These calculated values have been blurred a little, so none is exact

ferroelectric orthorhombic hafnium dioxide, defect pair of Hf-site Al and Hf-site Ta
functional: approximate hybrid DFT (HSE06)
remark: some electrons of Al_Hf–Ta_Hf(-3) may be the host's own
binding energy (positive if they attract) (Al_Hf(-1) + Ta_Hf(-2) → Al_Hf–Ta_Hf(-3)): -0.1 eV

bixbyite In2O3 (Ia-3), N on O's site next to Sn on In's site
functional: approximate hybrid DFT (HSE06)
binding energy (positive if they attract) (N_O(0) + Sn_In(+1) → N_O–Sn_In(+1)): 0.07 eV

α-quartz silicon dioxide, defect pair of O-site C and O-site N
functional: approximate hybrid DFT (HSE06)
remark: C_O–N_O(+3) may not be converged; the host may rearrange around C_O–N_O(+3)
binding energy (positive if they attract) (C_O(+2) + N_O(+1) → C_O–N_O(+3)): 3.15 eV

diamond cubic Si (Fd-3m), Al on Si's site next to interstitial Ni
functional: approximate hybrid DFT (HSE06)
binding energy (positive if they attract) (Fermi level at the valence band's top): 0.54 eV

α-aluminium oxide, Al-site Ca
functional: approximate hybrid DFT (HSE06)
transition level above valence band (+2/+1): 0.56 eV

tetragonal strontium titanium oxide (I4/mcm), defect pair of O-site F and O-site F
functional: approximate hybrid DFT (HSE06)
remark: sensitive to the host's soft mode; the perfect host can distort, which the reference lacks
binding energy (positive if they attract) (F_O(+1) + F_O(+1) → F_O–F_O(+2)): -0.32 eV

sphalerite (zinc(II) sulfide), defect pair of Zn-site Al and Zn-site Na
functional: approximate hybrid DFT (HSE06)
binding energy (positive if they attract) (between neutral defects): 3.61 eV

C (Fd-3m), As on C's site next to a vacancy of C
functional: approximate hybrid DFT (HSE06)
transition level above valence band (+1/0): 0.35 eV

wurtzite gallium(III) nitride (P63mc), defect pair of Ga-site Mn and a N vacancy defect
functional: approximate hybrid DFT (HSE06)
binding energy (positive if they attract) (Mn_Ga(+2) + v_N(+1) → Mn_Ga–v_N(+3)): 0.18 eV

monoclinic zirconium oxide (P21/c), defect pair of Zr-site Ga and Zr-site Si
functional: approximate hybrid DFT (HSE06)
remark: the host may rearrange around Ga_Zr–Si_Zr(+2); the host may rearrange around Ga_Zr(+2)
binding energy (positive if they attract) (Fermi level at the host's own trapped hole's level): 0.43 eV

4H-carborundum, defect pair of Si-site Be and O in an interstitial position
functional: approximate hybrid DFT (HSE06)
remark: Be_Si–O_i can rearrange into a lower defect
binding energy (positive if they attract) (between neutral defects): 2.5 eV

boron nitride (BN) (F-43m), defect pair of N-site C and a B vacancy defect
functional: approximate hybrid DFT (HSE06)
remark: C_N–v_B can rearrange into a lower defect
binding energy (positive if they attract) (C_N(-1) + v_B(-1) → C_N–v_B(-2)): 0.71 eV

ordered Hf0.5Zr0.5O2 (Pc), defect pair of Hf-site W and a Hf vacancy defect, alloy with ordered site occupancy
functional: approximate hybrid DFT (HSE06)
remark: W_Hf–v_Hf can rearrange into a lower defect; v_Hf can rearrange into a lower defect; a level of W_Hf–v_Hf may be missing
binding energy (positive if they attract) (W_Hf(+2) + v_Hf(-4) → W_Hf–v_Hf(-2)): 1.83 eV

TiN (Fm-3m), In migration by the vacancy mechanism, rock-salt, on Ti's site, paired with a vacancy of Ti
functional: approximate DFT (r2SCAN)
migration barrier (in all three dimensions): 3.87 eV

rutile titania, interstitial Fe diffusion, charge state +3, unpaired electrons: 3
functional: approximate hybrid DFT (HSE06)
remark: The test that the top is a first-order saddle didn't settle; If the spin changes on the way, to 5 unpaired electrons, the barrier in r2SCAN could be as low as 0.20 eV; In HSE06 the form with 5 unpaired electrons is 0.30 eV lower, and its own barrier is 0.24 eV
migration barrier (along [0 0 1]): 1.15 eV

indium gallium zinc oxide (InGaZnO4) (P2/m), defect pair of In-site W and F in an interstitial position, alloy with ordered site occupancy
functional: approximate hybrid DFT (HSE06)
remark: W_In(+3) may not be converged; F_i can rearrange into a lower defect
binding energy (positive if they attract) (Fermi level at mid-gap): 1.18 eV

Si3N4 (P63/m), S migration by the interstitial mechanism, β-phase, charge -2
functional: approximate DFT (r2SCAN)
migration barrier (along [0 0 1]): 0.04 eV

zinc-blende GaAs (F-43m), B on Ga's site next to O on As's site
functional: approximate hybrid DFT (HSE06)
transition level above valence band (+1/-1): 0.86 eV

wurtzite aluminium nitride, interstitial Cl diffusion, charge state -1
functional: approximate DFT (r2SCAN)
remark: r2SCAN's barrier changed by +0.32 eV from the smaller supercell to the larger, so it may not be converged in the cell's size
migration barrier (within the (0 0 1) plane): 1.26 eV

rock salt magnesia, defect pair of O-site N and H in an interstitial position
functional: approximate hybrid DFT (HSE06)
binding energy (positive if they attract) (Fermi level at the conduction band's bottom): 0.04 eV

β-Ga2O3 (C2/m), Fe on Ga's site next to Mg on Ga's site
functional: approximate hybrid DFT (HSE06)
binding energy (positive if they attract) (Fermi level at the host's own trapped hole's level): 0 eV

molybdenite (molybdenum(IV) sulfide) (P63/mmc), defect pair of S-site P and a S vacancy defect
functional: approximate hybrid DFT (HSE06)
binding energy (positive if they attract) (P_S(-1) + v_S(0) → P_S–v_S(-1)): 0.49 eV

zinc blende ZnSe, interstitial Cu diffusion, charge state +1
functional: approximate hybrid DFT (HSE06)
migration barrier (in all three dimensions): 0.79 eV

wurtzite zinc(II) oxide, defect pair of Zn-site Ga and H in an interstitial position
functional: approximate hybrid DFT (HSE06)
binding energy (positive if they attract) (between neutral defects): -0.8 eV

cubic gallium(III) phosphide, defect pair of P-site Te and a P vacancy defect
functional: approximate hybrid DFT (HSE06)
remark: Te_P–v_P can rearrange into a lower defect
transition level below conduction band (+2/0): 1.67 eV

diamond-cubic germanium, interstitial Ga diffusion, charge state +1
functional: approximate DFT (r2SCAN)
migration barrier (in all three dimensions): 1.67 eV

calcium difluoride (CaF2) (Fm-3m), defect pair of Ca-site La and Ca-site Na
functional: approximate hybrid DFT (HSE06)
remark: the host may rearrange around La_Ca–Na_Ca(-2)
transition level above valence band (-1/-2): 9.63 eV

hafnon (hafnium orthosilicate), defect pair of a Si-on-Hf antisite and H in an interstitial position
functional: approximate hybrid DFT (HSE06)
binding energy (positive if they attract) (Si_Hf(0) + H_i(+1) → Si_Hf–H_i(+1)): 0.99 eV

zinc blende aluminium arsenide, Fe–vacancy pair moving on the Al sublattice, charge state -3, unpaired electrons: 5
functional: approximate DFT (r2SCAN)
migration barrier (in all three dimensions): 1.89 eV

hexagonal La2O3 (P-3m1), vacancy of La next to interstitial H
functional: approximate hybrid DFT (HSE06)
binding energy (positive if they attract) (v_La(-3) + H_i(-1) → v_La–H_i(-4)): -0.89 eV

alpha-stannous oxide, defect pair of Sn-site Na and Sn-site Na
functional: approximate hybrid DFT (HSE06)
binding energy (positive if they attract) (between neutral defects): -0.08 eV

YOF (R-3m), Zn migration by the interstitial mechanism, rhombohedral, charge 0
functional: approximate DFT (r2SCAN)
migration barrier (within the (0 0 1) plane): 0.93 eV